Surrogate-model predictions for possibly hypothetical materials:

## Hf<sub>2</sub>Zr<sub>3</sub>Al (#26)
ML-r2SCAN meta-GGA results
heat of formation: -0.13 eV atom⁻¹

## monoclinic Lu<sub>2</sub>WO<sub>6</sub>(001) deposited on SiO<sub>2</sub>(100) [I-42d]
ML-r2SCAN+rVV10 with HSE06 band edges results
band offset VBM(Lu<sub>2</sub>WO<sub>6</sub>) − VBM(SiO<sub>2</sub>): 0.69 eV

## amorphous Ta oxynitride with 48% N
ML-r2SCAN+rVV10 results
remark: a learned potential made the glass
mass density ρ<sub>m</sub>: 8.95 g/cm3

## ScHfIrPtSb2 (Cm)
ML-r2SCAN meta-GGA results
clamped-ion dielectric permittivity ε(∞): 15.4

## (Bi<sub>2</sub>O<sub>3</sub>)<sub>0.273</sub>(SiO<sub>2</sub>)<sub>0.351</sub>(ZrO<sub>2</sub>)<sub>0.351</sub>(In<sub>2</sub>O<sub>3</sub>)<sub>0.026</sub> glass
ML-r2SCAN+rVV10 results
remark: a learned potential made the glass
formation energy: -2.52 eV atom⁻¹

## Ga3Cu2Pr (P6/mmm)
ML-r2SCAN meta-GGA results
remark: 4f levels left out
estimated bandgap: 0.00 eV

## ScPd on InAlAs2(110)
ML-r2SCAN with HSE06 band edges results
remark: this method failed a lab check
Schottky barrier height for electrons: 0.34 eV

## (SnO<sub>2</sub>)<sub>0.929</sub>(ZnO)<sub>0.051</sub>(In<sub>2</sub>O<sub>3</sub>)<sub>0.02</sub> glass
ML-r2SCAN meta-GGA results
remark: a learned potential made the glass
static k value: 14.7